Neural-network predictions for known or invented materials (not first-principles results).

Zr3TaC2N2 [R-3m], (01-111) surface by ML-RPBE => adsorption energy of H by RPBE -0.11 eV
Bi2Se3 (bismuth triselenide) [Fddd], (010) surface plane by an ML model of the study of adsorption in HSE06 (starting from r2SCAN+rVV10's structures) => adsorption energy of CO by HSE06 -0.13 eV
BaTiO3 (barium titanium oxide) [P63/mmc], (10-10) surface plane by an ML model of the study of adsorption in HSE06 (starting from r2SCAN's structures) => adsorption energy of O by HSE06 2.59 eV
Mg2AlN [P63/mmc], (10-10) surface plane by an ML model of the study of adsorption in HSE06 (starting from r2SCAN's structures) => adsorption energy of OH by HSE06 -1.78 eV
V9GaGeSi [Pmm2], (001) surface plane by ML-RPBE => adsorption energy of OOH by RPBE 2.07 eV
TaSr2Pt [I4/mmm], (001) surface by ML-RPBE => adsorption energy of H by RPBE -0.48 eV
HfTaB4 [I-42m], (001) surface plane by ML-DFT (r2SCAN) => adsorption energy of S by r2SCAN -2.76 eV
Ti28Bi12Ru2C21 [P-3], (0001) surface plane by an ML model of the study of adsorption in HSE06 (starting from r2SCAN's structures) => adsorption energy of H by HSE06 -0.20 eV
Sc4Ti3NbN8 [R-3m], (01-12) surface plane by ML-RPBE => adsorption energy of OH by RPBE -1.05 eV
La2NdAg9Pd6 [Imm2], (010) surface plane by ML-DFT (r2SCAN) => adsorption energy of OOH by r2SCAN 2.24 eV
Fe48BeGe15 [Fmm2], (111) surface by an ML model of the study of adsorption in HSE06 (starting from r2SCAN's structures) => adsorption energy of H by HSE06 -0.84 eV
RuLi4Cd2 [R-3m], (0001) surface plane by an ML model of the study of adsorption in HSE06+D4 (starting from r2SCAN's structures) => adsorption energy of H by HSE06+D4 -0.36 eV
Al3Co4Ge2 [P-3m1], (0001) surface plane by ML-DFT (r2SCAN) => adsorption energy of O by r2SCAN 0.49 eV
RhSn [P63/mmc], (10-12) surface by ML-RPBE => adsorption energy of H by RPBE -0.28 eV
SrFe4In8 [I4/mmm], (312) surface by ML-RPBE => adsorption energy of H by RPBE -0.28 eV
Ag2GeSeS2 [Cmc21], (100) surface by an ML model of the study of adsorption in HSE06 (starting from r2SCAN's structures) => adsorption energy of OH by HSE06 1.67 eV
Pb4W6O19 [I23], (110) surface plane by ML-DFT (r2SCAN) => adsorption energy of NH3 by r2SCAN -1.41 eV
In2CuH8I6N [Pmm2], (100) surface plane by an ML model of the study of adsorption in HSE06+D4 (starting from r2SCAN's structures) => adsorption energy of OH by HSE06+D4 0.85 eV
MnFeHfN3 [Pnma], (100) surface plane by an ML model of the study of adsorption in HSE06+D4 (starting from r2SCAN's structures) => adsorption energy of H by HSE06+D4 -0.61 eV
MgPd [Pm-3m], (221) surface plane by ML-RPBE => adsorption energy of H by RPBE -0.27 eV
Mn2MoIn [P4/mmm], (001) surface plane by ML-DFT (r2SCAN) => adsorption energy of H by r2SCAN -0.48 eV
CaAuSn [Pnma], (101) surface by ML-RPBE => adsorption energy of H by RPBE -0.06 eV
LaPdPt6 [P4/mmm], (102) surface plane by ML-RPBE => adsorption energy of H by RPBE -0.52 eV
orthorhombic copper monoselenide, (100) surface plane by ML-RPBE => adsorption energy of H by RPBE 0.21 eV